Estimates, from a fitted model

# ML-estimated optical dielectric constant; ML-estimated band gap [electron volts]; ML-estimated incompressibility [gigapascals]; ML-estimated formation enthalpy per atom [eV per atom]
Pb1.83Mg0.1Nb1.9O6.39: 5.8 3.39 90 -2.32
InCl3: 3.16 5.10 13 -1.40
Sm2CaO4: 4.07 5.16 110 -3.62
niobium zinc lead oxide Nb4ZnPb3O14: 5.5 3.34 100 -2.34
magnesium iron fluoride MgFe2F6 [P4_2/mnm]: 2.06 5.69 100 -2.96
Mg3CdPdWSe8: 6.7 1.31 38 -0.81
Br2O3: 4.07 3.00 17 -0.04
Cs0.7Rb0.3I: 2.97 5.78 12 -1.79